Machine-learning estimates, not calculations

At the ML-predicted HSE06 level, C on N's site next to interstitial Ni in wurtzite GaN (P63mc) shows a complex binding energy (energy cost of separating the pair) for (C_{N}-Ni_{i})^1+ from C_{N}^1- + Ni_{i}^2+ of 1.8 eV.

According to ML-predicted HSE06, the gallium–rhenium complex (Ga_{Si}–Re_{Si}) in 3C-SiC (F-43m) (remark: shallow levels aren't counted) has a charge-state transition level (1+/0) referenced to the VBM of 1.45 eV.

At the ML-predicted HSE06 level, Na on Al's site next to interstitial Ni in alpha-Al2O3 (R-3c) shows a complex binding energy (energy cost of separating the pair) for (Na_{Al}-Ni_{i})^1+ from Na_{Al}^1- + Ni_{i}^2+ of 2.66 eV.

According to ML-estimated HSE06, the aluminum–nitrogen complex (Al_{Hf}–N_{i}) in monoclinic HfO2 (P21/c) has a complex binding energy (energy cost of separating the pair) for (Al_{Hf}-N_{i})^2+ from Al_{Hf}^1- + N_{i}^3+ of 2.76 eV.

At the ML-predicted HSE06 level, the fluorine–vacancy complex (F_{O}–V_{O}) in B1 MgO shows a complex binding energy (energy cost of separating the pair) for neutral pair from neutral constituents of 0.16 eV.

According to ML-predicted HSE06, the chlorine–oxygen complex (Cl_{N}–O_{N}) in sinoite (Si2N2O) (remark: shallow levels aren't counted) has a charge-state transition level (3+/1+) under the CBM of 3.99 eV.

According to ML-HSE06, the silver–cadmium complex (Ag_{Ga}–Cd_{Ga}) in cubic GaP has a complex binding energy (energy cost of separating the pair) for EF at the VBM of 0.27 eV.

According to ML-estimated HSE06, the lanthanum–carbon complex (La_{In}–C_{i}) in CuAu-type In0.5Ga0.5As (an ordered alloy) has a complex binding energy (energy cost of separating the pair) for (La_{In}-C_{i})^0 from La_{In}^0 + C_{i}^0 of 0.35 eV.

According to ML-HSE06, Ta migration by the interstitial mechanism in TiO2 (I41/amd) (anatase, charge +5) has a migration barrier of 2.39 eV.

At the ML-HSE06 level, the rhenium–tungsten complex (Re_{Cd}–W_{Cd}) in sphalerite-type CdTe shows a complex binding energy (energy cost of separating the pair) for neutral pair from neutral constituents of -0.04 eV.

At the surrogate r²SCAN level, platinum hopping between interstitial positions in BeO (P63mc) (wurtzite, +2 charge state) shows a migration barrier of 1.68 eV.

According to ML-estimated HSE06, the phosphorus–titanium complex (P_{Sn}–Ti_{Sn}) in cassiterite (SnO2) has a complex binding energy (energy cost of separating the pair) for (P_{Sn}-Ti_{Sn})^2+ from P_{Sn}^1+ + Ti_{Sn}^1+ of 0.28 eV.

According to surrogate HSE06, the selenium–sodium complex (Se_{Ge}–Na_{i}) in diamond-cubic Ge (Fd-3m) has a complex binding energy (energy cost of separating the pair) for (Se_{Ge}-Na_{i})^1+ from Se_{Ge}^2+ + Na_{i}^1+ + 2 e⁻ of 0.22 eV.

According to ML-r²SCAN, Se migration by the vacancy mechanism in CoSi2 (Fm-3m) (fluorite-type, on Si's site, paired with a vacancy of Si) has a migration barrier of 2.24 eV.

At the ML-HSE06 level, the tantalum–lithium complex (Ta_{Zr}–Li_{i}) in monoclinic ZrO2 (P21/c) shows a complex binding energy (energy cost of separating the pair) for neutral pair from neutral constituents of 0.31 eV.

According to estimated HSE06, a vacancy of As next to interstitial Mn in zinc-blende GaAs (F-43m) has a complex binding energy (energy cost of separating the pair) for (V_{As}-Mn_{i})^1+ from V_{As}^1+ + Mn_{i}^0 of 1.67 eV.

According to surrogate HSE06, C on Ga's site next to C on O's site in β-Ga2O3 (C2/m) has a complex binding energy (energy cost of separating the pair) for (C_{Ga}-C_{O})^1+ from C_{Ga}^1+ + C_{O}^0 of 2.09 eV.

According to estimated HSE06, the magnesium–potassium complex (Mg_{Cu}–K_{i}) in Cu2O (Pn-3m) has a complex binding energy (energy cost of separating the pair) for (Mg_{Cu}-K_{i})^2+ from Mg_{Cu}^1+ + K_{i}^1+ of -0.34 eV.

According to ML-estimated r²SCAN, Cl migration by the interstitial mechanism in ZrSiO4 (I41/amd) (zircon-type, charge +3) has a migration barrier of 0.87 eV.

At the ML-HSE06 level, the potassium–sodium complex (K_{Hf}–Na_{i}) in ordered Hf0.5Zr0.5O2 (Pc) (an ordered alloy) shows a complex binding energy (energy cost of separating the pair) for (K_{Hf}-Na_{i})^0 from K_{Hf}^1- + Na_{i}^1+ of 0.55 eV.

At the surrogate HSE06 level, Ca on B's site next to a vacancy of N in BN (F-43m) (remark: shallow levels aren't counted) shows a charge-state transition level (1+/0) under the CBM of 4.12 eV.

At the ML-HSE06 level, the nitrogen–silicon complex (N_{O}–Si_{In}) in InGaZnO4 (P2/m) (an ordered alloy) shows a complex binding energy (energy cost of separating the pair) for (N_{O}-Si_{In})^4+ from N_{O}^3+ + Si_{In}^1+ of -0.13 eV.

At the ML-estimated HSE06 level, the magnesium–zirconium complex (Mg_{Si}–Zr_{Si}) in β-Si3N4 (P63/m) (remark: shallow levels aren't counted) shows a charge-state transition level (1+/0) referenced to the VBM of 0.16 eV.

At the surrogate HSE06 level, B on In's site next to interstitial Mn in zinc-blende InP (F-43m) (remark: shallow levels aren't counted) shows a charge-state transition level (1+/0) referenced to the VBM of 1.11 eV.